Approximate values: calculated results with some random noise added.

Note that the approximate PBE0 E_bind for La_Zr^0 + W_Hf^2+ -> (La_Zr-W_Hf)^2+ (positive means attraction) for substitutional La on the Zr site adjacent to substitutional W on the Hf site (La_Zr–W_Hf) in HfO4Zr (Pc, #7, ordered alloy structure) is about 0.69 eV.
The table lists the approximate HSE06 E_bind for Ca_Y^0 + V_Y^2+ -> (Ca_Y-V_Y)^2+ (positive means attraction) for substitutional Ca on the Y site adjacent to the Y vacancy (Ca_Y–V_Y) in cubic O3Y2 (remark: Ca_Y–v_Y(+2) can rearrange into a lower defect; the host may rearrange around Ca_Y–v_Y(+2); the host may rearrange around v_Y(+2); a lower state of v_Y(+2) may be missing) as about 0.6 eV.
The entry for the SnS/PbBi2Te4 vdW heterojunction (remark: this method failed a lab check: barrier for holes) records the approximate r²SCAN+rVV10 with HSE06 band edges valence band lineup (PbBi2Te4 measured from SnS) as about 0.3 eV.
For a system consisting of substitutional F on the O site adjacent to the Ge vacancy (F_O–V_Ge) in tetragonal GeO2 (remark: the host may rearrange around F_O–v_Ge(0); F_O–v_Ge can rearrange into a lower defect; v_Ge(0) can rearrange into a lower defect; the host may rearrange around v_Ge(0); v_Ge can rearrange into a lower defect), the approximate HSE06 E_bind for neutral defects (positive means attraction) is about 3.9 eV.
